# Properties predicted by machine learning

According to ML-HSE06+SOC, the In0.1875Ga0.8125P0.625Sb0.375/Al0.4375In0.5625P heterojunction (substrate: Ge(001)) (remark: this method failed a lab check) has a ΔEc (In0.5625Al0.4375P relative to In0.1875Ga0.8125P0.625Sb0.375) of -0.12 eV.
According to ML-HSE06+SOC, the Zn0.75Mg0.25O/In0.1875Al0.375Ga0.4375N heterojunction (substrate: GaN(0001)) (remark: this method failed a lab check) has a ΔEc (In0.1875Al0.375Ga0.4375N relative to Mg0.25Zn0.75O) of -0.09 eV.
According to ML-HSE06+SOC, Ge0.96875Sn0.03125/Ge on Ge(001) (remark: this method failed a lab check) has a ΔEc (Ge relative to Ge0.96875Sn0.03125) of 0.04 eV.
At the ML-HSE06+SOC level, the InP0.0625As0.9375/GaSb0.8125As0.1875 heterojunction (substrate: GaAs(110)) (remark: this method failed a lab check) shows a ΔEc (GaAs0.1875Sb0.8125 relative to InAs0.9375P0.0625) of 0.59 eV.
According to ML-HSE06+SOC, In0.625Al0.375As/In0.5625Ga0.4375As0.25Sb0.75 on In0.875Al0.125As(001) (remark: this method failed a lab check) has a ΔEc (In0.5625Ga0.4375As0.25Sb0.75 relative to In0.625Al0.375As) of 0.08 eV.
At the ML-HSE06+SOC level, the cadmium telluride/Cd0.375Hg0.625Te heterojunction (substrate: CdTe(001)) (remark: this method failed a lab check) shows a ΔEc (Hg0.625Cd0.375Te relative to CdTe) of -0.76 eV.
At the ML-HSE06+SOC level, the Ga0.9375Al0.0625N/In0.3125Al0.4375Ga0.25N heterojunction (substrate: GaN(0001)) (remark: this method failed a lab check) shows a ΔEc (In0.3125Al0.4375Ga0.25N relative to Al0.0625Ga0.9375N) of -0.48 eV.
According to ML-HSE06+SOC, the ZnTe0.5625Se0.4375/magnesium selenide heterojunction (substrate: Zn0.5Cd0.5Se(001)) (remark: this method failed a lab check) has a ΔEc (MgSe relative to ZnSe0.4375Te0.5625) of 0.09 eV.
At the ML-HSE06+SOC level, Al0.4375Ga0.5625P0.6875Sb0.3125/Al0.625Ga0.375As0.25P0.75 on InP(110) (remark: this method failed a lab check) shows a ΔEc (Al0.625Ga0.375As0.25P0.75 relative to Al0.4375Ga0.5625P0.6875Sb0.3125) of -0.19 eV.
According to ML-HSE06+SOC, In0.8125Ga0.1875As0.3125P0.6875/Zn0.0625Mg0.9375Se on InP(001) (remark: this method failed a lab check) has a ΔEc (Zn0.0625Mg0.9375Se relative to In0.8125Ga0.1875As0.3125P0.6875) of 0.85 eV.
According to ML-HSE06+SOC, the zinc oxide/Al0.75In0.25N heterojunction (substrate: ZnO(0001)) (remark: this method failed a lab check) has a ΔEc (In0.25Al0.75N relative to ZnO) of 0.49 eV.
At the ML-HSE06+SOC level, the AlSb0.125As0.875/Al0.6875In0.3125P heterojunction (substrate: GaAs(001)) (remark: this method failed a lab check) shows a ΔEc (In0.3125Al0.6875P relative to AlAs0.875Sb0.125) of -0.10 eV.